ML-DFT (r2SCAN) gives TiZnGe (No. 139) a L* (CIELAB colour) of 74.3.
ML-DFT (r2SCAN) predicts that Ti₃NTe (No. 123) has a L* (CIELAB colour) of 76.7.
ML-DFT (r2SCAN) gives Ni₉Sn₂S₂ (No. 119) a L* (CIELAB colour) of 81.4.
ML-r2SCAN+rVV10 predicts that Hf₃Ni₁₆GeAs₁₆ (No. 123) has a L* (CIELAB colour) of 78.4.
ML-DFT (r2SCAN) predicts that La2Zr4Cr2GaSb7 (P-3m1) has a L* (CIELAB colour) of 73.0.
ML-DFT (r2SCAN) gives CaNiZn₄ (No. 187) a L* (CIELAB colour) of 80.3.
ML-DFT (r2SCAN) predicts that ScHfIrPd (No. 216) has a L* (CIELAB colour) of 71.6.
ML-DFT (r2SCAN) gives Ta₃BiC (No. 63) a L* (CIELAB colour) of 76.5.
ML-DFT (r2SCAN) gives Ca₂Pt₂Ga₂B (No. 12) a L* (CIELAB colour) of 75.6.
ML-DFT (r2SCAN) predicts that Al₃In₃Ga₃Rh (No. 17) has a L* (CIELAB colour) of 88.8.
ML-DFT (r2SCAN) gives O4NbRu3 (P4/mmm) a L* (CIELAB colour) of 77.1.
ML-DFT (r2SCAN) predicts that MgZrRh2 (P4/mmm) has a L* (CIELAB colour) of 75.2.
ML-DFT (r2SCAN) gives Y5Sc35As8S32 (Pmmn) a L* (CIELAB colour) of 52.3.
ML-DFT (r2SCAN) predicts that BaIr₁₂Al₆ (No. 166) has a L* (CIELAB colour) of 80.0.
ML-DFT (r2SCAN) predicts that SrPdSn2Si (I4mm) has a L* (CIELAB colour) of 78.9.
ML-DFT (r2SCAN) predicts that Y5TaS6 (C2/m) has a L* (CIELAB colour) of 85.8.